Machine-learning estimates, not calculations

{"formula": "rock-salt CTi", "case": "v_Ti-mediated Cr_Ti diffusion", "xc": "ML-predicted r²SCAN", "migration barrier [eV]": 5.06}
{"formula": "monoclinic O2Zr", "case": "interstitial B (B_i) diffusion, charge state -1", "xc": "surrogate r²SCAN", "migration barrier [eV]": 1.57}
{"formula": "zinc-blende GaP", "case": "interstitial S (S_i) diffusion, charge state +2", "xc": "surrogate r²SCAN", "migration barrier [eV]": 1.35}
{"formula": "corundum Al2O3", "case": "interstitial Fe (Fe_i) diffusion, charge state +1", "xc": "ML-estimated HSE06", "migration barrier [eV]": 2.68}
{"formula": "monoclinic HfO2", "case": "interstitial vanadium diffusion, charge state +3", "xc": "estimated r²SCAN", "migration barrier [eV]": 2.56}
{"formula": "3C-CSi", "case": "interstitial Mo (Mo_i) diffusion, charge state +4", "xc": "ML-r²SCAN", "migration barrier [eV]": 2.84}
{"formula": "orthorhombic N2OSi2", "case": "interstitial Ti (Ti_i) diffusion, charge state +1", "xc": "ML-estimated HSE06", "migration barrier [eV]": 0.8}
{"formula": "ZnSe", "sg": "F-43m", "case": "Mo migration by the interstitial mechanism, zinc-blende, charge 0", "xc": "ML-predicted r²SCAN", "migration barrier [eV]": 0.88}
{"formula": "zinc-blende InP", "case": "interstitial Ga (Ga_i) diffusion, charge state -1", "xc": "estimated r²SCAN", "migration barrier [eV]": 1}
{"formula": "YOF", "sg": "R-3m", "case": "Ta migration by the interstitial mechanism, rhombohedral, charge +3", "xc": "surrogate r²SCAN", "migration barrier [eV]": 2.05}
{"formula": "bcc Mo", "case": "v_Mo-mediated S_Mo diffusion", "xc": "surrogate r²SCAN", "migration barrier [eV]": 1.42}
{"formula": "α-quartz O2Si", "case": "interstitial Br (Br_i) diffusion, charge state +1", "xc": "ML-estimated r²SCAN", "migration barrier [eV]": 0.42}
{"formula": "BAs", "sg": "F-43m", "case": "C migration by the vacancy mechanism, zinc-blende, on B's site, paired with a vacancy of B, charge -2", "xc": "ML-estimated r²SCAN", "migration barrier [eV]": 3.43}
{"formula": "rock-salt MgO", "case": "interstitial Na (Na_i) diffusion, charge state +1", "xc": "surrogate r²SCAN", "migration barrier [eV]": 1.02}
{"formula": "ordered ferroelectric Hf0.5Zr0.5O2", "case": "interstitial Cu (Cu_i) diffusion, charge state +1", "xc": "surrogate r²SCAN", "migration barrier [eV]": 1.17}
{"formula": "zinc-blende CdTe", "case": "interstitial Co (Co_i) diffusion, charge state +1", "xc": "ML-HSE06", "migration barrier [eV]": 0.51}
{"formula": "fluorite-type NiSi2", "case": "v_Si-mediated Zn_Si diffusion", "xc": "estimated r²SCAN", "migration barrier [eV]": 1.75}
{"formula": "SnO2", "sg": "P42/mnm", "case": "Br migration by the interstitial mechanism, rutile, charge +3", "xc": "ML-predicted r²SCAN", "migration barrier [eV]": 1.18}
{"formula": "WS2", "sg": "P63/mmc", "case": "Nb migration by the interstitial mechanism, bulk 2H, charge +5", "xc": "estimated HSE06", "migration barrier [eV]": 1.48}
{"formula": "zinc-blende GaSb", "case": "interstitial Br (Br_i) diffusion, charge state -1", "xc": "estimated r²SCAN", "migration barrier [eV]": 1}
{"formula": "ZnO", "sg": "P63mc", "case": "Cr migration by the interstitial mechanism, wurtzite, charge +2", "xc": "ML-r²SCAN", "migration barrier [eV]": 0.92}
{"formula": "garnet Al5O12Y3", "case": "interstitial Ca (Ca_i) diffusion, charge state +2", "xc": "estimated HSE06", "migration barrier [eV]": 0.88}
{"formula": "zinc-blende AsGa", "case": "v_Ga-mediated W_Ga diffusion, charge state 0", "xc": "surrogate HSE06", "migration barrier [eV]": 2.22}
{"formula": "TiO2", "sg": "P42/mnm", "case": "Ca migration by the vacancy mechanism, rutile, on Ti's site, paired with a vacancy of Ti, charge -6", "xc": "surrogate r²SCAN", "migration barrier [eV]": 1.89}
{"formula": "HfSiO4", "sg": "I41/amd", "case": "I migration by the interstitial mechanism, zircon-type, charge -1", "xc": "ML-predicted r²SCAN", "migration barrier [eV]": 0.28}
{"formula": "bulk 2H-MoS2", "case": "interstitial Ca (Ca_i) diffusion, charge state +2", "xc": "ML-r²SCAN", "migration barrier [eV]": 1.38}
{"formula": "wurtzite BeO", "case": "interstitial Ru (Ru_i) diffusion, charge state +1", "xc": "surrogate r²SCAN", "migration barrier [eV]": 1.21}
{"formula": "wurtzite AlN", "case": "v_N-mediated Se_N diffusion, charge state +2", "xc": "ML-predicted HSE06", "migration barrier [eV]": 4.89}
{"formula": "zinc-blende BN", "case": "v_B-mediated Y_B diffusion, charge state -3", "xc": "surrogate r²SCAN", "migration barrier [eV]": 3.65}
{"formula": "β-N4Si3", "case": "interstitial Pd (Pd_i) diffusion, charge state +1", "xc": "surrogate HSE06", "migration barrier [eV]": 0.29}
{"formula": "diamond-cubic Si", "case": "interstitial Sb (Sb_i) diffusion, charge state 0", "xc": "ML-estimated HSE06", "migration barrier [eV]": 0.74}
{"formula": "YF3", "sg": "Pnma", "case": "Cr migration by the interstitial mechanism, orthorhombic, charge +2", "xc": "estimated HSE06", "migration barrier [eV]": 1.51}